These calculated values have been blurred a little, so none is exact

approximate hybrid DFT (HSE06) gives Mg on Si's site next to interstitial H in 4H-SiC in P63mc a (-/0) thermodynamic transition level below the conduction band edge of 2.76 eV.

approximate hybrid DFT (HSE06) gives Y vacancy in cubic Y2O3 in Ia-3 a (3-/0) thermodynamic transition level below the conduction band edge of 3.75 eV.

approximate hybrid DFT (HSE06) predicts that Ge_Al–V_N in 2H-aluminum nitride has a (+/2+) thermodynamic transition level below the conduction band edge of 2.47 eV.

approximate hybrid DFT (HSE06) gives Al on Zr's site next to Mg on Hf's site in HfZrO4 in Pc (an ordered alloy) (remark: the host may rearrange around Al_Zr–Mg_Hf(0); the host may rearrange around Al_Zr–Mg_Hf(-1); Al_Zr–Mg_Hf can rearrange into a lower defect) a (-/0) thermodynamic transition level below the conduction band edge of 4.34 eV.

approximate hybrid DFT (HSE06) predicts that Al on Zr's site next to Ge on Zr's site in monoclinic ZrO2 in P21/c has a (3-/-) thermodynamic transition level below the conduction band edge of 1.35 eV.

approximate hybrid DFT (HSE06) gives a vacancy of N next to a vacancy of Si in β-Si3N4 in P63/m a (3-/-) thermodynamic transition level below the conduction band edge of 3.06 eV.

approximate hybrid DFT (HSE06) gives S on P's site next to S on P's site in zinc-blende GaP in F-43m (remark: the host may rearrange around S_P–S_P(0)) a (0/2+) thermodynamic transition level below the conduction band edge of 1.41 eV.

approximate hybrid DFT (HSE06) gives N on O's site next to a vacancy of Al in alpha-Al2O3 in R-3c (remark: N_O–v_Al can rearrange into a lower defect) a (-/0) thermodynamic transition level below the conduction band edge of 5.91 eV.

approximate hybrid DFT (HSE06) predicts that Ge on In's site next to Mg on In's site in bixbyite In2O3 in Ia-3 has a (0/+) thermodynamic transition level below the conduction band edge of 2.33 eV.

approximate hybrid DFT (HSE06) predicts that Hf_La–O_i in hexagonal lanthanum(III) oxide in P-3m1 has a (+/2+) thermodynamic transition level below the conduction band edge of 4.15 eV.

approximate hybrid DFT (HSE06) gives N on Ge's site in diamond-cubic Ge in Fd-3m a (-/0) thermodynamic transition level below the conduction band edge of -0.02 eV.